Surrogate-model predictions for known or invented materials (not first-principles results):

- monoclinic Pr3K2CsSe2S4 (space group P2, monoclinic): ML-r²SCAN+rVV10 shear modulus G 23.8 GPa